ML-r²SCAN predicts that Rb2B2Se7 (space group C2/c) has a direction-averaged phonon thermal conductivity of the isotopically pure crystal at 300 K from the Boltzmann transport equation with r2SCAN of 0.6 W/m·K. ML-HSE06 gives Ag2HgICl3 (space group Cm) a predicted electronic band gap of 2.2 eV. ML-r²SCAN gives DyErV2O8 (space group P-31m) (remark: without LO-TO splitting) a maximum zone-center phonon frequency (no LO-TO splitting) of 928 cm⁻¹. ML-r²SCAN gives a (111) slab of Ba2AcBO5 (space group I4/mcm) an ionization potential of 3.7 eV. ML-PBEsol predicts that ordered Ba2.5Ca0.5Zn2 (space group P4/mmm) has a predicted electronic band gap of 0.0 eV. ML-r2SCAN+rVV10 with HSE06 band edges gives Sm on Ge's site in AgInGeTe4 (space group I-4) (in the growth that favours it most) (remark: further charges may be stable) an energy of defect formation with the Fermi level at the gap centre of 2.0 eV. ML-r2SCAN+rVV10 gives the (001) surface of BaIn2SiSe4 (space group I222) (from the bulk band edges) an ionization potential of 4.3 eV. ML-r²SCAN gives a (011) slab of Sr3CaAl2MgSn5O18 (space group P2_1/m) a surface energy per unit area of 1.2 J/m². ML-r2SCAN+rVV10 predicts that OsSe2 (space group Pnnm) has a predicted electronic band gap of 0.6 eV. ML-DD-RSH-CAM predicts that Ta_{Sc} in ScSiO3 (space group P4_12_12) (remark: further charges may be stable) has a (+/0) CTL above the VBM of 4.5 eV. ML-r2SCAN+rVV10 predicts that amorphous silicon indium zirconium oxide (In/(Si+In+Zr) = 0.1, Zr/(Si+In+Zr) = 0.09) (remark: a learned potential made the glass) has a gravimetric density of 2.8 g/cm³. ML-r²SCAN predicts that Ba2PtAl (space group P31m) has a predicted electronic band gap of 0.0 eV. ML-r2SCAN+rVV10 gives neutral v_{Si} in Y9InSi3S21 (space group R3) (Si-rich) an E_f of 4.3 eV. ML-r2SCAN with hybrid band edges gives the interface between a-Ti0.6Ca0.4O1.6 and 4H-SiC (remark: a learned potential made the glass; this method failed a lab check) an electron tunneling barrier of -0.3 eV. ML-HSE06 + SOC predicts that an Al0.75Ga0.25As0.0625Sb0.9375/Al0.0625Ga0.9375As0.3125Sb0.6875 heterostructure, pseudomorphic on GaSb(110) (remark: this method failed a lab check) has an Ec(Al0.0625Ga0.9375As0.3125Sb0.6875) - Ec(Al0.75Ga0.25As0.0625Sb0.9375) of -0.8 eV. an ML model of the study of adsorption in HSE06 (starting from r2SCAN's structures) predicts that a (01-11) slab of Sc7Al5Ir4 (space group P321) has an adsorption energy E_ads of OH calculated with the HSE06 hybrid functional of -2.2 eV.